compound & space group & system & method & remark & result \\
\hline
SiGe2Sb6O21 & P1 & - & ML-DFT (r2SCAN) & - & ε$_s$ 11.0 \\
ScY$_3$O$_6$ & Ia$\bar{3}$ & Cl$_{O}$ & an ML model of the study of a defect (r²SCAN, against HSE06's band edges) & further charges may be stable & defect formation energy E$_f$ (E$_F$ at midgap, most favorable chemical potentials) 0.01 eV \\
Ga$_2$Ta & P6$_3$/mmc & - & ML-DFT (r2SCAN) & - & shear modulus 74 GPa \\
amorphous Ga33Se67 & - & - & ML-r²SCAN+D3 & a learned potential made the glass & formation energy per atom -0.46 eV atom⁻¹ \\